Output of a DFT surrogate for real and hypothetical materials (not simulated directly):

Calculations on Nb₃NaS₆ in R-3 with ML-r2SCAN meta-GGA yield a bare plasma frequency ωpl of 2.4 eV. Calculations on VMnRuRh in F-43m with ML-r2SCAN meta-GGA yield a bare plasma frequency ωpl of 2.5 eV. With ML-r2SCAN meta-GGA, we obtain for TiZnGeRh5 in P4mm a bare plasma frequency ωpl of 3.8 eV. With ML-r²SCAN+rVV10, we obtain for Ag2Bi2O3 in P21/c a bare plasma frequency ωpl of 2.2 eV. With ML-r²SCAN+rVV10, we obtain for Bi₄GeSe₄ in P-3m1 a bare plasma frequency ωpl of 0.6 eV. Calculations on Mg6ZnIn3 in P21/m with ML-r2SCAN meta-GGA yield a bare plasma frequency ωpl of 6.1 eV. With ML-r2SCAN meta-GGA, we obtain for Nb₅Ta₅Ge₈ in P6₃/mcm a bare plasma frequency ωpl of 2.8 eV. With ML-r²SCAN+rVV10, we obtain for BiCu₂ in P4/nmm a bare plasma frequency ωpl of 6.4 eV. With ML-r2SCAN meta-GGA, we obtain for Ti₅CaC₆ in C2/m a bare plasma frequency ωpl of 3.9 eV. With ML-r2SCAN meta-GGA, we obtain for Zn₂PtTi in P4/mmm a bare plasma frequency ωpl of 4.5 eV. Calculations on GaMnBa₄ in P4/mmm with ML-r2SCAN meta-GGA yield a bare plasma frequency ωpl of 1.9 eV. Calculations on CaAgAl4 in P-43m with ML-r2SCAN meta-GGA yield a bare plasma frequency ωpl of 4.8 eV. With ML-r2SCAN meta-GGA, we obtain for LuCoGa2 in Cmcm a bare plasma frequency ωpl of 3.9 eV. With ML-r2SCAN meta-GGA, we obtain for GaZn₃ in C2/m a bare plasma frequency ωpl of 9.5 eV. Calculations on Ba2Zn3Al in Pmm2 with ML-r2SCAN meta-GGA yield a bare plasma frequency ωpl of 3.5 eV. With ML-r2SCAN meta-GGA, we obtain for PtPd₂Co₆Ca₃Sr₆ in P-4m2 a bare plasma frequency ωpl of 1.8 eV. Calculations on PdCaP in P-62m with ML-r2SCAN meta-GGA yield a bare plasma frequency ωpl of 3.1 eV. With ML-r²SCAN+rVV10, we obtain for HgAg₂Mg₃ in P-3m1 a bare plasma frequency ωpl of 7.6 eV. With ML-r2SCAN meta-GGA, we obtain for GaZn₂Sr₃ in Pnma a bare plasma frequency ωpl of 2.0 eV. Calculations on Al₃Zr₄Ge in Pmm2 with ML-r2SCAN meta-GGA yield a bare plasma frequency ωpl of 3.5 eV. Calculations on HoCoAu in Pnma with ML-r2SCAN meta-GGA yield a bare plasma frequency ωpl of 2.2 eV. With ML-r2SCAN meta-GGA, we obtain for RhLa₂Si₃ in Fmmm a bare plasma frequency ωpl of 1.9 eV. With ML-r2SCAN meta-GGA, we obtain for AlGa₅Rh₆ in Immm a bare plasma frequency ωpl of 5.0 eV. With ML-r2SCAN meta-GGA, we obtain for Zn₃Ag₆Mg in P2₁/m a bare plasma frequency ωpl of 7.5 eV. With ML-r2SCAN meta-GGA, we obtain for SiP₃ in R-3m a bare plasma frequency ωpl of 4.1 eV. With ML-r2SCAN meta-GGA, we obtain for FeNiRhGa in F-43m a bare plasma frequency ωpl of 5.6 eV. With ML-r²SCAN, from the Fermi surface, we obtain for AlNb3O8 in Pmmm an average plasma frequency of 2.7 eV. With ML-r2SCAN meta-GGA, we obtain for ZnZr₂Si₃ in Amm2 a bare plasma frequency ωpl of 3.4 eV. With ML-r2SCAN meta-GGA, we obtain for La3PdPt2Sn3 in P-62m a bare plasma frequency ωpl of 2.4 eV. With ML-r2SCAN meta-GGA, we obtain for Ca₃Y₃P₆Pd₂Rh₂ in P4mm a bare plasma frequency ωpl of 3.0 eV. Calculations on Ti₃V₃B₈ in Pmm2 with ML-r2SCAN meta-GGA yield a bare plasma frequency ωpl of 3.6 eV. With ML-r²SCAN+rVV10, we obtain for Ba3RaMg2 in Pc a bare plasma frequency ωpl of 1.6 eV.